Surrogate-model predictions

1. diamond cubic Si, Pt–Ag defect pair (Pt_Si–Ag_Si): surrogate hybrid DFT (HSE06) binding energy Eb for Ag_Si^0 + Pt_Si^1+ -> (Ag_Si-Pt_Si)^1+ (positive if bound) 1.46 eV
2. ZrHfO4 (Pc), vacancy–P defect pair (V_Zr–P_Zr), ordered alloy: ML-estimated hybrid DFT (HSE06) binding energy Eb for P_Zr^1+ + V_Zr^1- -> (P_Zr-V_Zr)^0 (positive if bound) 1 eV
3. 3C-SiC (F-43m), Bi on Si's site next to Cl on C's site: estimated hybrid DFT (HSE06) binding energy Eb for Bi_Si^1+ + Cl_C^3+ -> (Bi_Si-Cl_C)^4+ (positive if bound) -1.79 eV
4. monoclinic HfO2 (P2_1/c), P–As defect pair (P_Hf–As_Hf): estimated hybrid DFT (HSE06) binding energy Eb for As_Hf^1- + P_Hf^1- -> (As_Hf-P_Hf)^2- (positive if bound) 0.55 eV
5. zinc blende GaP, O–Mn defect pair (O_P–Mn_Ga): ML-hybrid DFT (HSE06) binding energy Eb for Mn_Ga^0 + O_P^1+ -> (Mn_Ga-O_P)^1+ (positive if bound) 0.66 eV
6. wurtzite GaN, Y–Cu defect pair (Y_Ga–Cu_Ga): ML-estimated hybrid DFT (HSE06) (remark: shallow levels aren't counted) (2-/1-) thermodynamic transition level above the valence band edge 1.76 eV
7. C (Fd-3m), In on C's site next to La on C's site: surrogate hybrid DFT (HSE06) (remark: shallow levels aren't counted) (2+/3+) thermodynamic transition level above the valence band edge 0.02 eV
8. InGaZnO4 (P2/m), Hf on In's site next to Nb on Zn's site, an ordered alloy: estimated hybrid DFT (HSE06) binding energy Eb for Hf_In^1+ + Nb_Zn^2+ -> (Hf_In-Nb_Zn)^3+ (positive if bound) -0.38 eV
9. rhombohedral AlLaO3 (R-3c), Re–C defect pair (Re_La–C_O): ML-hybrid DFT (HSE06) binding energy Eb for C_O^4+ + Re_La^3+ -> (C_O-Re_La)^7+ (positive if bound) 0.14 eV
10. hexagonal GeO2, Mg–I defect pair (Mg_Ge–I_O): estimated hybrid DFT (HSE06) (remark: shallow levels aren't counted) (2+/3+) thermodynamic transition level above the valence band edge 0.55 eV
11. low quartz (SiO2), Sr–As defect pair (Sr_Si–As_Si): ML-hybrid DFT (HSE06) binding energy Eb for As_Si^1+ + Sr_Si^1+ -> (As_Si-Sr_Si)^2+ (positive if bound) 0.42 eV
12. α-Al2O3 (R-3c), N on O's site next to Sb on Al's site: estimated hybrid DFT (HSE06) binding energy Eb for Fermi energy at the valence band edge (positive if bound) -2.1 eV
13. Ni (Fm-3m), diffusion of the B_Ni-V_Ni complex, fcc: estimated DFT (r2SCAN) migration barrier 1.15 eV
14. bixbyite In2O3 (Ia-3), S–Al defect pair (S_O–Al_In): surrogate hybrid DFT (HSE06) binding energy Eb for Al_In^0 + S_O^6+ -> (Al_In-S_O)^6+ (positive if bound) 1.15 eV
15. monoclinic ZrO2 (P21/c), La on Zr's site next to a vacancy of Zr: ML-hybrid DFT (HSE06) binding energy Eb for La_Zr^1- + V_Zr^2- -> (La_Zr-V_Zr)^3- (positive if bound) 0.65 eV
16. monoclinic Ga2O3, Si–Si defect pair (Si_Ga–Si_Ga): ML-estimated hybrid DFT (HSE06) binding energy Eb for neutral defects (positive if bound) -0.3 eV
17. Ge (Fd-3m), diffusion of the F_Ge-V_Ge complex, diamond-cubic, q=-2: ML-estimated DFT (r2SCAN) migration barrier 1.35 eV
18. zinc blende GaAs, N–Na defect pair (N_i–Na_Ga): estimated hybrid DFT (HSE06) binding energy Eb for Na_Ga^1- + N_i^1+ -> (Na_Ga-N_i)^0 (positive if bound) 1.1 eV
19. GaInAs2 (P-4m2), interstitial Ti diffusion, ordered zinc-blende, q=+3: estimated DFT (r2SCAN) migration barrier 1.23 eV
20. ZrSiO4 (I41/amd), S migration by the vacancy mechanism, zircon-type, on O's site, paired with a vacancy of O, charge +2: ML-predicted hybrid DFT (HSE06) migration barrier 2.38 eV
21. C-type Y2O3, F–Se defect pair (F_i–Se_O): ML-predicted hybrid DFT (HSE06) (remark: shallow levels aren't counted) (2+/3+) thermodynamic transition level above the valence band edge 0.9 eV
22. 2H-WSe2, W–K defect pair (W_i–K_i): estimated hybrid DFT (HSE06) (remark: shallow levels aren't counted) (1+/2+) thermodynamic transition level above the valence band edge 0.72 eV
23. alpha-SnO (P4/nmm), N on O's site next to interstitial Cu: ML-predicted hybrid DFT (HSE06) binding energy Eb for neutral defects (positive if bound) 1.16 eV
24. zinc-blende AlAs (F-43m), K on Al's site next to O on As's site: surrogate hybrid DFT (HSE06) binding energy Eb for K_Al^1- + O_As^1+ -> (K_Al-O_As)^0 (positive if bound) 2.27 eV